Estimates, from a fitted model

ML-estimated band gap [eV]:
Zn2NF0.5Br0.5, 3.16
La2TaCoO6, 2.18
Li0.5Rb0.5MgVO4, 3.45
Ca0.3Cu0.7O, 1.16
Rb3Cs9(PS4)4, 3.59
NaInS1.9Se0.1, 2.85
CoGeH2O4, 3.59
V4CoP3O19, 1.94
CaZnSi4O10, 6.77
Rb0.72K0.28Cl (Fm-3m), 8.16
CdBrCl, 5.03
As0.113Ga0.88In0.12Sb0.887 (F-43m), 0.59
RbSrPS4, 3.89
PCN3, 4.94
GdCd4Ga2.98In0.02O10, 3.11
RbNiC3N3, 2.97
Yb0.8In0.2LaO3, 3.86
Cd4P1.5As0.5I3, 2.07
Nd3W(BrO2)3, 3.34
Ba6Er2Zr4O17 (P63/mmc), 4.81
SeI4, 1.20
Te0.36PbSe0.64, 0.23
CdYBrO2, 3.88
Al1.1Gd0.9O3 (C2/m), 6.66
Cd2Hg1.6Mg0.4ZnTe5 (I-4m2), 1.04
Cs1.98K0.02AgBiBr6, 2.14
Pb0.2Ba0.8WO4 (I41/a), 4.26
In2Ag2SeS3, 1.76
KNa8(B7O12)3, 4.77
Cd0.96Zn0.04S, 2.46
K4Cl2O7, 7.46
KSb0.97Yb0.03S2, 1.64